Crystal; Symmetry; Functional; Absorption cross section per particle volume (C_abs/V) for a small sphere immersed in water, 400 to 700 nm [μm²/μm³]
Ag5Au3Si2; Pmma; ML-r2SCAN meta-GGA; 19
Ni4Au4Bi; I4/mmm; ML-r2SCAN meta-GGA; 16
Sr6Y3BeAl3Ni27; R3; ML-r2SCAN meta-GGA; 19
Ga12Cu4PtRh3Au4; Imma; ML-r2SCAN meta-GGA; 15
SrCoRh2; P4/mmm; ML-r2SCAN meta-GGA; 16
VSn2WS2F4; Pm; ML-r2SCAN meta-GGA; 16
SrPt4Bi; F-43m; ML-r2SCAN meta-GGA; 14
NiPd4CuAl2; P4/mmm; ML-r2SCAN meta-GGA; 20
Ti3Mn4Co5Ge4; P-43m; ML-r2SCAN meta-GGA; 7.1
MoAl; P4/nmm; ML-r2SCAN meta-GGA; 6.4
ZrRhB4; P6/mmm; ML-r2SCAN meta-GGA; 15
Sc2Au4ZnSn; P2/m; ML-r2SCAN meta-GGA; 19
Sr3Sc3NiRh2; Fmmm; ML-r2SCAN meta-GGA; 21
ZrSc; Pm-3m; ML-r2SCAN meta-GGA; 17
U3Zn4Si2; C2/m; ML-r2SCAN meta-GGA; 14
Nb3NiC; Cmcm; ML-r2SCAN meta-GGA; 13